Estimates for ideal, clean interfaces

1. Imma BaAg2(112)/Fm-3m LaSe(100) interface: estimated r2SCAN+rVV10 interfacial work of separation 1 J/m²
2. P-3m1 Ta2C(10-10) on Im-3m Na(110): estimated r2SCAN+rVV10 interfacial work of separation 1.88 J/m²
3. R-3m PdCoO2(0001)/P4132 Nb3Al2C(100) interface: estimated r2SCAN+rVV10 interfacial work of separation 5.09 J/m²
4. I4/mmm RbAgO(110)/Pnma TaVO5(100) interface: estimated r2SCAN+rVV10 interfacial work of separation 0.43 J/m²
5. Im-3m W(110)/P63/mmc Ti3Al(0001) interface: estimated r2SCAN+rVV10 interfacial work of separation 5.45 J/m²
6. Cmcm CaTi2O4(021) on P63/mmc Tl(0001): estimated r2SCAN+rVV10 interfacial work of separation 1.65 J/m²
7. Fm-3m NaF(100)/F-43m BeSe(100) interface: estimated r2SCAN+rVV10 interfacial work of separation 0.7 J/m²
8. Pm-3m HoTl(100)/Fd-3m La2Zr2O7(110) interface: estimated r2SCAN+rVV10 (remark: this method failed a lab check: work of separation) interfacial work of separation 1.45 J/m²
9. P4/mmm NbIr(101)/P6/mmm NbAu2(10-11) interface: estimated r2SCAN+rVV10 interfacial work of separation 4 J/m²
10. Fm-3m Pd(110)/Fd-3m Ag2MoO4(110) interface: estimated r2SCAN+rVV10 (remark: this method failed a lab check: work of separation) interfacial work of separation 1.95 J/m²
11. Cmcm ZrGe2(010)/P4/nmm BaHCl(101) interface: estimated r2SCAN+rVV10 (remark: this method failed a lab check: work of separation) interfacial work of separation 1 J/m²
12. Fm-3m Li2Se(110)/R-3m RbHoS2(10-14) interface: estimated r2SCAN+rVV10 interfacial work of separation 0.58 J/m²
13. I4/m Ti5Se4(110)/Im-3m V(110) interface: estimated r2SCAN+rVV10 interfacial work of separation 2.59 J/m²
14. R-3m Bi2Te3(0001)/Immm LiC(112) interface: estimated r2SCAN+rVV10 interfacial work of separation 0.33 J/m²
15. R-3c Zr3O(10-11)/Fm-3m MgS(100) interface: estimated r2SCAN+rVV10 (remark: this method failed a lab check: work of separation) interfacial work of separation 1.22 J/m²
16. P-31c Ti6O(0001)/I4/mcm Nb5Si3(110) interface: estimated r2SCAN+rVV10 interfacial work of separation 4.89 J/m²
17. P6/mmm BaAg5(0001) on Fm-3m ThN(111): estimated r2SCAN+rVV10 interfacial work of separation 2.33 J/m²
18. Ir(001) in contact with CdF2(111): estimated r2SCAN+rVV10 (remark: this method failed a lab check: a work of adhesion's change between two substrates) interfacial work of separation 0.89 J/m²
19. R-3m LaCuO2(01-12)/P-42m AgIn5Se8(001) interface: estimated r2SCAN+rVV10 interfacial work of separation 0.53 J/m²
20. I4/mmm WSi2(001)/Pbcn W2C(111) interface: estimated r2SCAN+rVV10 interfacial work of separation 4.26 J/m²
21. Fm-3m Pt(110)/Cmcm ZrSi2(010) interface: estimated r2SCAN+rVV10 interfacial work of separation 5.06 J/m²
22. P6/mmm YCu5(0001)/P63/mmc Tc(0001) interface: estimated r2SCAN+rVV10 interfacial work of separation 3.9 J/m²
23. P42/mnm CrO2(101)/Im-3m K(110) interface: estimated r2SCAN+rVV10 interfacial work of separation 2.2 J/m²
24. Pm-3m Ti3AlN(110)/Fd-3m ZnGa2O4(100) interface: estimated r2SCAN+rVV10 (remark: this method failed a lab check: work of separation) interfacial work of separation 4.22 J/m²